La4IrSn2 (C2/m) by ML-r2SCAN => volume 31.1 Å³/atom
Ag2MgAlTe4 (I-42m) by ML-r²SCAN+rVV10 => reflectance (550 nm) 17.9 %
IrVGa2 (P4/mmm) by ML-r2SCAN => lowest plasma frequency 3.15 eV
Ga8H7CuO2Se (R-3c) by ML-r2SCAN => r2SCAN gap without the coupling 1.71 eV